Surrogate-model predictions

ML-estimated r2SCAN+rVV10 run on Pnma Cr3C2(001) on Fm-3m K2SiF6(111) (remark: this method failed a lab check: work of separation) finished: work of interfacial separation = 0.32 J m⁻²
ML-estimated r2SCAN+rVV10 run on cubic V3Sb(111)/tetragonal ZrS(001) interface finished: work of interfacial separation = 2.26 J m⁻²
ML-estimated r2SCAN+rVV10 run on Fm-3m Fe3Si(111) on P-1 Fe3Al2Si3(001) (remark: this method failed a lab check: work of separation) finished: work of interfacial separation = 4.26 J m⁻²
ML-estimated r2SCAN+rVV10 run on orthorhombic YGe3(001)/hexagonal Zr(0001) interface finished: work of interfacial separation = 3.09 J m⁻²
ML-estimated r2SCAN+rVV10 run on hexagonal AlN(10-10)/tetragonal BaS3(100) interface finished: work of interfacial separation = 0.76 J m⁻²
ML-estimated r2SCAN+rVV10 run on P63/mmc NbSe2(0001) on P63/mmc AlTi4N3(0001) finished: work of interfacial separation = 3.17 J m⁻²
ML-estimated r2SCAN+rVV10 run on orthorhombic TiGe2(010)/orthorhombic MgB4(100) interface (remark: this method failed a lab check: work of separation) finished: work of interfacial separation = 1.42 J m⁻²
ML-estimated r2SCAN+rVV10 run on fcc Al(111)/ferroelectric orthorhombic ZrO2(110) interface (remark: this method failed a lab check: work of separation) finished: work of interfacial separation = 1.56 J m⁻²
ML-estimated r2SCAN+rVV10 run on trigonal Ta2C(01-11)/rhombohedral Ni3Se2(10-11) interface finished: work of interfacial separation = 2.34 J m⁻²
ML-estimated r2SCAN+rVV10 run on Fd-3m ZrW2(110) on P63/mmc K3Sb(0001) (remark: this method failed a lab check: work of separation) finished: work of interfacial separation = 1.16 J m⁻²
ML-estimated r2SCAN+rVV10 run on tetragonal VNi3(112)/orthorhombic InI(001) interface (remark: this method failed a lab check: work of separation) finished: work of interfacial separation = 1.37 J m⁻²
ML-estimated r2SCAN+rVV10 run on Be(0001) deposited on C(111) (diamond structure) (remark: this method failed its lab check) finished: work of separation (WoS) = 0.95 J m⁻²